VW2B6 (R-3m); ML-r²SCAN; electrical resistivity at 300 K 11.4 micro-ohm cm
CdInPSe (R3m), Si substitutional on P; ML-HSE (remark: further charges may be stable); charge-state transition level (0/-) referenced to the VBM 0.33 eV
bilayer Li2Mn(OH)6; ML-r2SCAN+rVV10 (remark: this method failed a lab check); W_sep 0.631 J/m^2
P63/mmc Os(10-10) on Immm Sr2PdO3(001); ML-r2SCAN+rVV10 (remark: this method failed a lab check); ideal work of separation 1.54 J/m^2
Sr4Zn3Si5 (P-6m2); ML-r²SCAN; shear modulus 40.7 GPa
Cs2TlInAs2(100) (Ibam); ML-r2SCAN+rVV10; specific surface energy 0.28 J/m^2
interface of In0.6875Ga0.3125As0.5625P0.4375 with GaAs1−xSbx (x = 0.875), (001) orientation, at the in-plane lattice constant of GaAs; ML-HSE06 with spin–orbit coupling (remark: this method failed a lab check); conduction band discontinuity ΔEc (positive if higher in the second layer) 0.46 eV
Ca2AlInTe2SeS2 (C2/m); ML-r2SCAN+rVV10; E_form -1.39 eV/atom
amorphous Ta66Sr34 oxide; ML-r2SCAN+rVV10 (remark: a learned potential made the glass); per-atom formation energy -3.18 eV/atom
rhenium (Re) (P6_3/mmc), Al at infinite dilution; ML-r²SCAN; solution enthalpy referenced to the pure solute element -0.18 eV
CaAg3Zn2 (Cmcm); ML-r²SCAN; estimated electronic band gap 0.00 eV
SrCuZn2 (Cmcm); ML-r²SCAN; electrical resistivity at 300 K 19.0 micro-ohm cm
AgNbO3/K0.5Na0.5Ta0.25Nb0.75O3 on Ba0.5Pb0.5TiO3(001); an ML model of a dielectric-dependent hybrid with spin–orbit coupling (remark: this method failed a lab check); valence band discontinuity ΔEv (positive if higher in the first layer) 0.71 eV
Ca2OTe (P4/nmm); ML-HSE; high-frequency dielectric constant ε∞ 4.97
AlF3 (Cmcm), O on F's site; ML-DD-RSH-CAM (remark: further charges may be stable); charge-state transition level (0/-) referenced to the VBM 8.01 eV
Pt2BiGa(11-20) (P-6m2); ML-r²SCAN; energy of sulfur adsorption with the regularized-restored SCAN (r²SCAN) functional -0.64 eV
β-AlIn0.25Ga0.75O3/β-Al1.25In0.25Ga0.5O3 on β-Ga2O3(010); an ML model of a dielectric-dependent hybrid with spin–orbit coupling (remark: this method failed a lab check); valence band discontinuity ΔEv (positive if higher in the first layer) 0.06 eV
Pt2Si (P4/nmm); ML-r²SCAN; E_form -0.70 eV/atom
amorphous Ge34In33Se13Te20; ML-r2SCAN+rVV10 (remark: a learned potential made the glass); Young's modulus (Y) 41.0 GPa
Sc2RhSn4Si3 (P-4m2); ML-r²SCAN; shear modulus 22.6 GPa
Sr5CrN5 (C2/m); ML-HSE; estimated electronic band gap 0.05 eV
sodium hydrogen difluoride (NaHF2) (I4/mcm); ML-GW (G₀W₀@r2SCAN); estimated electronic band gap 11.26 eV
monolayer TiS3 on graphite; ML-r2SCAN+rVV10; unrelaxed interfacial cleavage energy 0.33 J/m^2
interface of β-(AlxGa1−x)2O3 (x = 0.125) with β-Ga2O3, (−201) orientation, at the in-plane lattice constant of β-Al0.5In0.5GaO3; an ML model of a dielectric-dependent hybrid with spin–orbit coupling (remark: this method failed a lab check); conduction band discontinuity ΔEc (positive if higher in the second layer) -0.16 eV
FrMgV3O9 (P-6c2), Ba substitutional on Fr, in the growth that favours it most; ML-r2SCAN with HSE06 band edges (remark: further charges may be stable); defect formation energy with EF halfway between the VBM and CBM -0.37 eV
amorphous B2O3/MgO-doped SiO2 (11.1 mol% B2O3 and 7.8 mol% MgO); ML-r²SCAN (remark: a learned potential made the glass); static dielectric constant 4.03
magnesium(0001)/tantalum nitride (11−20) (ε-TaN type); ML-r2SCAN+rVV10 (remark: this method failed a lab check); ideal work of separation 1.68 J/m^2
Ba9Si6Pd7Pt14 (Cmmm); ML-r²SCAN; plasma frequency ωp 2.24 eV
IrPd2(110) (Immm); ML-GGA-PBEsol; vacuum work function 5.41 eV
interface of InxGa1−xP (x = 0.625) with gallium arsenide, (001) orientation, at the in-plane lattice constant of InP; ML-HSE06 with spin–orbit coupling (remark: this method failed a lab check); conduction band discontinuity ΔEc (positive if higher in the second layer) -0.19 eV
GaAlCr2O6 (R3); ML-r2SCAN+U; shear modulus 125 GPa
interface of β-AlGaO3 with β-Ga2O3, (001) orientation, at the in-plane lattice constant of β-Al0.5Ga1.5O3; an ML model of a dielectric-dependent hybrid with spin–orbit coupling (remark: this method failed a lab check); conduction band discontinuity ΔEc (positive if higher in the second layer) -0.95 eV